InGeSe (R-3m), As substitutional on Se (As_Se); ML-DFT-HSE06 (remark: further charges may be stable); E(0/−1) - E_VBM: 0.02 eV
calcium zinc sulfide (CaZn₃S₄) (P-43m), native S interstitial (Sᵢ); ML-r²SCAN with HSE06 band edges (remark: further charges may be stable); E(0/−1) - E_VBM: 2.38 eV
strontium tin oxide (SrSnO₃) (Pnma), Sb substitutional on Sn (Sb_Sn); ML-r²SCAN with HSE06 band edges (remark: further charges may be stable); E(0/−1) - E_VBM: 3.72 eV
Ag₂CdSnSeS₃ (Cm), vanadium substitutional on Sn; ML-DFT-HSE06 (remark: further charges may be stable); E(0/−1) - E_VBM: 0.72 eV